| compound | space group | method | remark | top optical phonon [cm-1] |
|---|---|---|---|---|
| Ba3GdGaS6 | Ibca | ML-r²SCAN+rVV10 | without LO-TO splitting | 359 |
| Ni₁₆Si₇PoO₃₂ | #215 | ML-r²SCAN+U | without LO-TO splitting | 937 |
| LaTaOSe₂ | #12 | ML-r²SCAN | without LO-TO splitting | 547 |
| GaTm₃S₆ | #160 | ML-r²SCAN | without LO-TO splitting | 370 |
| HfAs | #194 | ML-r²SCAN | without LO-TO splitting | 244 |
| BaCaPbO3 | P1 | ML-HSE06 | without LO-TO splitting | 553 |
| Na₂AlGaSe₄ | #1 | ML-r²SCAN+rVV10 | without LO-TO splitting | 373 |
| MgCdS2 | P6422 | ML-r²SCAN+rVV10 | without LO-TO splitting | 369 |
| Cs₂MnGe₂Se₄ | #150 | ML-r²SCAN | without LO-TO splitting | 272 |
| Sn₂TeSe₃ | #6 | ML-r²SCAN+rVV10 | without LO-TO splitting | 231 |
| SmLuZnPtO6 | P-1 | ML-r²SCAN+U | without LO-TO splitting | 664 |
| Rb4IrO5 | P-1 | ML-PBEsol+U | without LO-TO splitting | 725 |